The following values are all machine-learning estimates of the named functional's results, rather than calculations or measurements. Some random noise has been added.

This section concerns the S_Si substitutional defect sitting between the RhSi (FeSi type) film and the Si(110) surface (remark: an idealized interface), whose interface segregation energy (referenced to the dopant inside the semiconductor, negative if the best interface site attracts it) in estimated DFT (r2SCAN) is -1.7 eV.
The estimated DFT (r2SCAN) value of the bulk-to-interface segregation energy for Sn on Si(111) with In on the Si sublattice at the interface (remark: an idealized interface) is -0.9 eV.
With exchange and correlation described by estimated DFT (r2SCAN), the dopant segregation energy for S at a site normally held by Ge sitting between the Cr film and the Ge(001) surface (remark: an idealized interface) is about -3.0 eV.
Within the estimated DFT (r2SCAN) approximation, the dopant segregation energy (best interface site relative to the semiconductor interior, negative if the interface is preferred) for the YRh5/Si(110) heterointerface hosting a substitutional Sb atom (remark: an idealized interface) takes the value -1.20 eV.
For the Zn_Si substitutional defect at the Si(110) face beneath a layer of Ta3Au (remark: an idealized interface), the estimated DFT (r2SCAN) dopant segregation energy (positive if the dopant prefers the semiconductor interior to every interface site) is -2.65 eV.
[estimated DFT (r2SCAN)] The best-site segregation energy for the N interstitial at the plane of contact between ScPt3 (relaxed from COD 1523300) and Si(001) (remark: an idealized interface) is -1.7 eV.
System: an interstitial Al atom at the HfGe2/Si(001) interface (remark: an idealized interface); functional: estimated DFT (r2SCAN); segregation energy (final minus initial energy as the dopant leaves the semiconductor interior for the best interface site): -1.43 eV.
The estimated DFT (r2SCAN) number for the best-site segregation energy (interface minus semiconductor interior) of Sb at a site normally held by Si at the junction of Zr3Cu4Si2 and Si(110) (remark: an idealized interface) is -1.0 eV.
The estimated DFT (r2SCAN) number for the bulk-to-interface segregation energy of Sn on the Si sublattice at the Si(111) face beneath a layer of Yb3Ge5 (remark: an idealized interface) is about -0.2 eV.
The predicted interfacial segregation energy for the Mg_Ge substitutional defect at the Bi/Ge(001) interface (remark: an idealized interface), using estimated DFT (r2SCAN), is -1.28 eV.
Estimated interfacial segregation energy (energy at the preferred interface site, taking the semiconductor interior as zero) for an extra Mo atom between lattice sites at the interface that Si(111) forms with Y2In (relaxed from COD 1539401) (remark: an idealized interface) (estimated DFT (r2SCAN)): -1.5 eV.
Question: For S at a site normally held by Si placed at the HfNi2Si2-on-Si(111) interface (remark: an idealized interface), what is the best-site segregation energy (interface minus semiconductor interior) in estimated DFT (r2SCAN)? Answer: -2.4 eV.
